Machine-learning estimates, not calculations

Compound, Functional, Remark, Work of separation [J/m^2]
Dy (10-10)/hexagonal MoTe2 (0001) interface, estimated r2SCAN+rVV10, this method failed a lab check: work of separation, 1.37
ZrIr3 (111)/Sb2Te2Se (0001) interface, estimated r2SCAN+rVV10, this method failed a lab check: work of separation, 1.66
Pbam Y4C5(010) on R-3m RbHoO2(10-14), estimated r2SCAN+rVV10, this method failed a lab check: work of separation, 1.5
Mo (111)/Y2BiO2 (101) interface, estimated r2SCAN+rVV10, -, 2.1
P63/mmc CrSb(10-10) on P6/mmm LaCu2(10-11), estimated r2SCAN+rVV10, -, 1.88
Ni3Si (100)/YCo5 (0001) interface, estimated r2SCAN+rVV10, -, 4.43
Im-3m Fe(100) on F-43m InAs(100), estimated r2SCAN+rVV10, this method failed a lab check: work of separation, 2.41
PtSi (011)/AgBr (111) interface, estimated r2SCAN+rVV10, this method failed a lab check: work of separation, 0.99
AlTi4N3 (0001)/MgMoN2 (10-10) interface, estimated r2SCAN+rVV10, this method failed a lab check: work of separation, 2.36
ZrRh3 (100)/Sr3SnO (100) interface, estimated r2SCAN+rVV10, -, 2.4
LaH2 (111)/KLaTe2 (10-14) interface, estimated r2SCAN+rVV10, this method failed a lab check: work of separation, 0.79
Co2MnGa (100)/WSe2 (0001) interface, estimated r2SCAN+rVV10, this method failed a lab check: work of separation, 1.19